AlGaAs2(001) with a Hf2Ga3 overlayer by ML-r²SCAN → interface energy 0.74 J/m²
GdSi on F-terminated diamond(001) by ML-r²SCAN → interface energy -2.86 J/m²
Si(111) with a Sc3CoC4 overlayer, with interfacial Sr by ML-r²SCAN → interface energy 0.27 J/m²
AlGaN2(000-1) with a ZrC overlayer by ML-r²SCAN → interface energy -0.12 J/m²